compound	functional	remark	effective workfunction Φ$_{eff}$ [eV]
a-HfO$_2$ with a Tl$_3$Fe overlayer	ML-r²SCAN	a learned potential made the glass; this method failed a lab check	3.9
a-HfO$_2$ with a crystalline TcNb overlayer, with 4.5 interfacial O atoms per nm²	ML-r²SCAN	a learned potential made the glass; this method failed a lab check	4.2
largely disordered Zr3Pt on amorphous ZrO2	ML-r²SCAN	a learned potential made the glass; this method failed a lab check	3.6
a-ZrO$_2$ with a Sb$_3$V overlayer	ML-r²SCAN	a learned potential made the glass; this method failed a lab check	4.5
a-HfSiO$_4$ with a crystalline Ti$_3$Nb overlayer, with 7 interfacial O atoms per nm²	ML-r²SCAN	a learned potential made the glass; this method failed a lab check	4.1
IrW on amorphous Al2O3	ML-r²SCAN	a learned potential made the glass; this method failed a lab check	4.5
a-Al$_2$O$_3$ with a crystalline Os$_3$WC$_4$ overlayer	ML-r²SCAN	a learned potential made the glass; this method failed a lab check	4.5
a-HfO$_2$ with a crystalline Hf$_3$MoN$_4$ overlayer, with 2 interfacial O atoms per nm²	ML-r²SCAN	a learned potential made the glass; this method failed a lab check	3.8
a-ZrO$_2$ with a largely disordered Cr$_3$Zr overlayer, with 2 interfacial O atoms per nm²	ML-r²SCAN	a learned potential made the glass; this method failed a lab check	3.6
a-ZrO$_2$ with a Hf$_3$Bi overlayer	ML-r²SCAN	a learned potential made the glass; this method failed a lab check	3.6
a-Al$_2$O$_3$ with a Zr$_3$Au overlayer	ML-r²SCAN	a learned potential made the glass; this method failed a lab check	3.7
a-SiO$_2$ with a Fe$_3$W overlayer	ML-r²SCAN	a learned potential made the glass; this method failed a lab check	4.2
a-HfO$_2$ with a crystalline Si$_3$Pd overlayer, with 2 interfacial O atoms per nm²	ML-r²SCAN	a learned potential made the glass; this method failed a lab check	3.8
a-HfSiO$_4$ with a Ni$_3$Pt overlayer	ML-r²SCAN	a learned potential made the glass; this method failed a lab check	4.8
BaW on amorphous Al2O3	ML-r²SCAN	a learned potential made the glass; this method failed a lab check	3.3
Ti3Mg on amorphous Al2O3	ML-r²SCAN	a learned potential made the glass; this method failed a lab check	3.5